Q: What does ML-DFT-PBEsol give for the (0001) V3NbIn2 surface [P-3m1]?
A: The surface energy is 1.88 J/m2.

Task: estimate the ML-DFT (r2SCAN) result for the (100) TeMo surface [Pmma].
Answer: adsorption energy of H by r2SCAN 0.41 eV

Q: What does ML-r2SCAN+rVV10 with HSE06 band edges give for a Mg (0001)/SrCu2O2 (100) Schottky contact (remark: this method failed a lab check)?
A: The electron barrier is 1.15 eV.

Q: What does ML-DFT (r2SCAN) give for W-doped Pt at 550 K?
A: The free energy of segregation to grain boundaries is -0.04 eV.

Q: What does ML-DFT (r2SCAN) give for La4SiGeO10 [P2] (remark: without LO-TO splitting)?
A: The highest zone-center phonon frequency is 953 cm-1.

Q: What does ML-DFT (r2SCAN) give for In2WO6 [P42/mnm]?
A: The electronic permittivity is 5.01.

Q: What does ML-r2SCAN+rVV10 give for platinum(IV) sulfide (PtS2) [Pbca]?
A: The mean linear thermal expansion at 300 K is 6.6 ppm/K.

Task: estimate the ML-DFT (r2SCAN) result for a ZrRu2/Cd2SeTe (110) Schottky contact.
Answer: interface energy 0.57 J/m²

Task: estimate the ML-r2SCAN with HSE06 band edges result for a LaZn5/InAlAs2 (001) Schottky contact (remark: this method failed a lab check).
Answer: electron barrier 0.25 eV

Task: estimate the ML-r2SCAN with HSE06's shift result for Ge15Te66Se19 glass (remark: a learned potential made the glass; this method failed a lab check).
Answer: estimated Tauc gap 0.72 eV

Q: What does ML-DFT (r2SCAN) give for the (112) FeNi2InC surface [P4/mmm]?
A: The work function is 4.69 eV.

Task: estimate the ML-DFT (r2SCAN) result for 69.3SiO2·26.8Al2O3·3.9B2O3 glass (remark: a learned potential made the glass).
Answer: static dielectric constant 5.12

Task: estimate the ML-HSE06 on a learned potential's paths result for interstitial Se diffusion in aluminium selenide (Al2Se3) [P3m1] (ion charge: 2, path: the easiest).
Answer: migration barrier 0.39 eV

Q: What does ML-r2SCAN+rVV10 with HSE06 band edges give for a Te-on-Cr antisite defect in Mn2CrTe3 [Ibam] (in the growth regime where the defect forms most readily) (remark: further charges may be stable)?
A: The formation energy with Fermi level in mid gap is 1.57 eV.

Task: estimate the ML-DFT (r2SCAN) result for BaLaCu10 [Pmmm].
Answer: formation energy -0.03 eV/atom

Q: What does ML-DFT (r2SCAN) give for Sr2Si2Ge3 [Cmcm]?
A: The estimated band gap is 0.00 eV.